Machine-learning estimates for possibly hypothetical materials.

Q: What does ML-r2SCAN and HSE06 give for Nb2O3I4 in P4/nmm?
A: The electronic permittivity is 5.93.

Task: estimate the ML-r2SCAN result for cubic potassium bismuth oxide (K<sub>3</sub>BiO<sub>3</sub>) in P2<sub>1</sub>3, no. 198.
Answer: static permittivity 7.2